Surrogate-model predictions

When Au(111) in contact with Mg-terminated aluminium diboride-structured MgB2(0001) is calculated with surrogate r2SCAN+rVV10 (remark: this method has passed no lab check, and failed one on pairs that react), the work of interfacial separation per unit area is 3.03 J m-2.
We ran surrogate r2SCAN+rVV10 on hexagonal WN(10-12) grown on cubic YPt3(100) and found that its interface separation energy is 5.29 J m-2.